Surrogate-model predictions

| compound | functional | interface separation energy [J/m²] |
|---|---|---|
| hexagonal TaB2(10-12) on top of hexagonal Sm(0001) | ML-r²SCAN+rVV10 | 3.44 |
| I4/mmm SnF4(001) on Fd-3m MgAl2O4(100) | ML-r²SCAN+rVV10 | 2.09 |